A fitted model's guesses for possibly hypothetical materials (not first-principles results):

Task: estimate the ML-DFT-r2SCAN result for Rh and P on each other's sites in RhSi3P2 [P1] (charge: 0).
Answer: energy cost of swapping two nearby atoms 2.59 eV

Task: estimate the ML-DFT-r2SCAN result for Cr and Ti on each other's sites in TiCr2RuC2 [P63/mmc] (charge: 0).
Answer: energy cost of swapping two nearby atoms 0.59 eV

Task: estimate the ML-DFT-r2SCAN result for Ga and Pd on each other's sites in ScPd2Ga [Fm-3m] (charge: 0).
Answer: energy cost of swapping two nearby atoms 1.18 eV

Q: What does ML-DFT-r2SCAN give for C and N on each other's sites in Ti2CN [P4/mmm] (charge: 0)?
A: The energy cost of swapping two nearby atoms is -0.03 eV.

Task: estimate the ML-r2SCAN+rVV10 result for S and O on each other's sites in Ge2OS [Pmc21] (charge: 0).
Answer: energy cost of swapping two nearby atoms 0.46 eV

Q: What does ML-DFT-r2SCAN give for Sc and Ta on each other's sites in Sc4TaZn5 [P4/mmm] (charge: 0)?
A: The energy cost of swapping two nearby atoms is 0.13 eV.

Q: What does ML-DFT-r2SCAN give for Ir and Si on each other's sites in CaIr2Si2 [P21/c] (charge: 0)?
A: The energy cost of swapping two nearby atoms is 3.37 eV.

Task: estimate the ML-DFT-r2SCAN result for Mo and Sn on each other's sites in MoMn6Sn6 [P6/mmm] (charge: 0).
Answer: energy cost of swapping two nearby atoms 2.03 eV

Task: estimate the ML-DFT-r2SCAN result for Mn and Si on each other's sites in Sr2Mn2Si3 [Pmma] (charge: 0).
Answer: energy cost of swapping two nearby atoms 1.58 eV

Q: What does ML-DFT-r2SCAN give for Sn and P on each other's sites in V4Sn3P6Pb2O30 [Pca21] (charge: 0)?
A: The energy cost of swapping two nearby atoms is 2.46 eV.

Task: estimate the ML-DFT-r2SCAN result for Ga and Tm on each other's sites in TmGaPdAu [C2/m] (charge: 0).
Answer: energy cost of swapping two nearby atoms 1.97 eV

Q: What does ML-r2SCAN+rVV10 give for Mg and In on each other's sites in MgScInS4 [P4122] (charge: 0)?
A: The energy cost of swapping two nearby atoms is 0.26 eV.

Task: estimate the ML-DFT-r2SCAN result for F and Sr on each other's sites in Sr2SbF [Pmmn] (charge: 0).
Answer: energy cost of swapping two nearby atoms 4.77 eV

Task: estimate the ML-DFT-r2SCAN result for In and Sc on each other's sites in Ir5ScIn2B2 [P4/mbm] (charge: 0).
Answer: energy cost of swapping two nearby atoms 0.96 eV

Q: What does ML-DFT-r2SCAN give for C and H on each other's sites in C5H8O5 [C2] (charge: 0)?
A: The energy cost of swapping two nearby atoms is 0.99 eV.

Q: What does ML-DFT-r2SCAN give for Cu and Mg on each other's sites in Mg2CuGa [P21/m] (charge: 0)?
A: The energy cost of swapping two nearby atoms is 0.82 eV.

Task: estimate the ML-DFT-r2SCAN result for Li and V on each other's sites in LiVO5 [Pnma] (charge: 0).
Answer: energy cost of swapping two nearby atoms 2.65 eV

Task: estimate the ML-DFT-r2SCAN result for Cu and Y on each other's sites in Cu2Y2O5 [Pna21] (charge: 0).
Answer: energy cost of swapping two nearby atoms 2.11 eV

Task: estimate the ML-DFT-r2SCAN result for Ag and Nd on each other's sites in NdAgSnO4 [P4/nmm] (charge: 0).
Answer: energy cost of swapping two nearby atoms 1.38 eV

Task: estimate the ML-DFT-r2SCAN result for Ca and Hf on each other's sites in CaHfN2 [I41/amd] (charge: 0).
Answer: energy cost of swapping two nearby atoms 0.74 eV

Task: estimate the ML-DFT-r2SCAN result for Ge and Pt on each other's sites in Ba5Ge3Pd5Pt [P-3m1] (charge: 0).
Answer: energy cost of swapping two nearby atoms 0.75 eV

Task: estimate the ML-r2SCAN+rVV10 result for Sr and La on each other's sites in SrLaTe2 [P4/mmm] (charge: 0).
Answer: energy cost of swapping two nearby atoms -0.08 eV

Task: estimate the ML-DFT-r2SCAN result for Sr and Ca on each other's sites in BaSrCa [P3m1] (charge: 0).
Answer: energy cost of swapping two nearby atoms -0.17 eV

Q: What does ML-r2SCAN+rVV10 give for Fe and Ta on each other's sites in FeTaSe3 [P21/m] (charge: 0)?
A: The energy cost of swapping two nearby atoms is 1.74 eV.